A fitted model's guesses (not first-principles results).

Task: estimate the ML-DFT (r2SCAN) result for CuTeSb in F-43m.
Answer: interband ε2 (2 eV) 12.6

Task: estimate the ML-DFT (r2SCAN) result for ordered MgGe$_{0.5}$Si$_{0.5}$N$_{2}$ in I$\bar{4}$.
Answer: estimated least direct gap 4.21 eV

Q: What does ML-DFT (r2SCAN) give for Y4Ag3Pt in Pmm2?
A: The least unscreened plasma energy over polarisations is 2.76 eV.

Q: What does ML-DFT (r2SCAN) give for ordered Sr$_{0.75}$Ca$_{0.25}$Al$_{2}$Si$_{2}$ in P$\bar{3}$m1?
A: The widest phonon gap is 12 cm-1.

Q: What does ML-r²SCAN+rVV10 give for Zr$_{5}$Ti in P$\bar{6}$m2?
A: The magnetic moment is 0.001 μB/atom.

Task: estimate the ML-DFT (r2SCAN) result for AgAu$_{5}$Bi in Cmc2$_{1}$.
Answer: permittivity at 633 nm (ε1) -13.9

Task: estimate the ML-DFT (r2SCAN) result for Zn$_{4}$FeRh$_{7}$O$_{16}$ in R$\bar{3}$m.
Answer: elastic constant (C44) 55.9 GPa

Task: estimate the ML-DFT (r2SCAN) result for ordered Ba$_{3}$Al$_{2}$Mo$_{0.5}$W$_{0.5}$O$_{9}$ in P$\bar{1}$.
Answer: mean longitudinal polar phonon 56.4 meV

Q: What does ML-r²SCAN, against HSE06's band edges give for an Ir atom occupying a Zr lattice site (Ir$_{Zr}$) in cubic zirconium tungstate in P2$_{1}$3?
A: The defect's deepest level, from the nearer band edge is 2.51 eV.

Q: What does ML-r²SCAN+rVV10 give for Sr$_{16}$Ca$_{4}$Bi$_{6}$N in Cmmm?
A: The unscreened plasma energy of free electrons is 1.36 eV.

Q: What does ML-DFT (r2SCAN) give for Mn$_{6}$Cu$_{5}$Ni in Immm?
A: The resistivity times mean free path along best axis is 10.7 ×10⁻¹⁶ Ω m².

Task: estimate the ML-DFT (r2SCAN) result for Sr2Ag2Pt4Al in I4/mmm.
Answer: sunlight absorbed by an opaque piece 41.4 %

Task: estimate the ML-r²SCAN+rVV10 result for CsRbGeSe$_{2}$S in C2/m.
Answer: distance to the next valence band 0.013 eV

Task: estimate the ML-DFT (r2SCAN) result for La$_{3}$Ta$_{2}$Te$_{6}$P$_{2}$Se in R$\bar{3}$m.
Answer: elastic constant (C11) 97 GPa

Q: What does ML-DFT (r2SCAN) give for C2H4O in P21/c?
A: The minimum lattice thermal conductivity is 1.16 W/(m K).

Q: What does ML-r²SCAN+rVV10 give for BaSnP$_{2}$Se$_{8}$ in P$\bar{3}$?
A: The highest phonon frequency is 476 cm-1.